Surrogate-model predictions

With surrogate r²SCAN+rVV10, we obtain for P63/mmc Nb2AlC(0001) on R-3m Sb2Te3(0001) (remark: this method failed a lab check: work of separation) a work of separation W_sep of 2.08 J/m2.
Calculations on orthorhombic Bi2TeO6(110) deposited on tetragonal MgH2(101) with surrogate r²SCAN+rVV10 yield a work of separation W_sep of 1.44 J/m2.
With surrogate r²SCAN+rVV10, we obtain for cubic PdAs2(111) deposited on cubic ZnTe(111)A (remark: this method failed a lab check: work of separation) a work of separation W_sep of 1.07 J/m2.
With surrogate r²SCAN+rVV10, we obtain for hexagonal TaSi2(10-10) deposited on orthorhombic BaCu2Se2(001) (remark: this method failed a lab check: work of separation) a work of separation W_sep of 2.4 J/m2.
With surrogate r²SCAN+rVV10, we obtain for tetragonal Ni3P(110) deposited on cubic Rh(110) a work of separation W_sep of 3.53 J/m2.
With surrogate r²SCAN+rVV10, we obtain for P63/mmc NiSb(0001) on P63/mmc Tc(0001) a work of separation W_sep of 3.6 J/m2.
With surrogate r²SCAN+rVV10, we obtain for cubic ErMg(110) deposited on cubic Na(100) a work of separation W_sep of 0.8 J/m2.
Calculations on cubic LuMg(110) deposited on rhombohedral LaAlO3(11-20) with surrogate r²SCAN+rVV10 (remark: this method failed a lab check: work of separation) yield a work of separation W_sep of 2.54 J/m2.
Calculations on P63/mmc Mg(10-10) on Im-3m Li(100) with surrogate r²SCAN+rVV10 yield a work of separation W_sep of 1.11 J/m2.
Calculations on cubic NiSi2(111) deposited on trigonal Mg4Ta2O9(0001) with surrogate r²SCAN+rVV10 (remark: this method failed a lab check: work of separation) yield a work of separation W_sep of 0.55 J/m2.
Calculations on P6/mmm TaB2(10-12) on F-43m InP(110) with surrogate r²SCAN+rVV10 (remark: this method failed a lab check: work of separation) yield a work of separation W_sep of 2.08 J/m2.
Calculations on monoclinic ZrSe3(001) deposited on tetragonal WO3(001) with surrogate r²SCAN+rVV10 yield a work of separation W_sep of 0.21 J/m2.